Rough figures, taken from calculations and perturbed at random

[approximate HSE06] CuAu-I ordered InGaAs2 (P-4m2, no. 115), tin substitutional on indium complexed with a missing indium atom, compositionally ordered alloy (remark: Sn_In–v_In can rearrange into a lower defect; v_In can rearrange into a lower defect): E_bind (energy cost of separating the pair) for Sn_In[+1] + V_In[-1] -> (Sn_In–V_In)[0] = 0.35 eV
[approximate HSE06] monoclinic ZrO2 (P21/c), C on O's site next to Sr on Zr's site: E_bind (energy cost of separating the pair) for C_O[+2] + Sr_Zr[-2] -> (C_O–Sr_Zr)[0] = 1.51 eV
[approximate HSE06] baddeleyite-type hafnium(IV) oxide, nitrogen substitutional on oxygen complexed with a hydrogen interstitial: transition level ε(+2/0) measured from the VBM = 2.04 eV
[approximate HSE06] zinc-blende GaP (F-43m), N on P's site next to Te on P's site (remark: the host may rearrange around N_P–Te_P(-1)): transition level ε(+1/-1) measured from the VBM = 1.96 eV
[approximate r2SCAN] rocksalt zirconium(III) nitride (Fm-3m, no. 225), niobium–vacancy pair moving on the zirconium sublattice: migration barrier for 3D percolation = 4.47 eV
[approximate HSE06] w-aluminium nitride, lithium substitutional on aluminum complexed with an yttrium substitutional on aluminum (remark: the host may rearrange around Li_Al–Y_Al(+2)): E_bind (energy cost of separating the pair) for Li_Al[+1] + Y_Al[+1] -> (Li_Al–Y_Al)[+2] = 0.94 eV
[approximate HSE06] zincblende zinc monosulfide, chlorine substitutional on sulfur complexed with a hydrogen interstitial: E_bind (energy cost of separating the pair) for Cl_S[+1] + H_i[-1] -> (Cl_S–H_i)[0] = 1.22 eV
[approximate HSE06] wurtzite gallium mononitride (P63mc, no. 186), migration of the aluminum interstitial, q = +3: migration energy barrier E_m parallel to the (0 0 1) plane = 0.71 eV
[approximate HSE06] CaF2 (Fm-3m), Y on Ca's site next to interstitial F: E_bind (energy cost of separating the pair) for neutral pair from neutral constituents = 7.3 eV
[approximate HSE06] zircon-type hafnium(IV) silicate (I41/amd, no. 141), migration of the phosphorus interstitial, q = -1: migration energy along [0 0 1] = 1.49 eV
[approximate HSE06] wurtzite zinc monoxide, missing zinc atom complexed with a hydrogen interstitial: E_bind (energy cost of separating the pair) for neutral pair from neutral constituents = 4.15 eV
[approximate r2SCAN] zincblende boron nitride (F-43m, no. 216), migration of the chlorine interstitial, q = +1: migration barrier for 3D percolation = 2.63 eV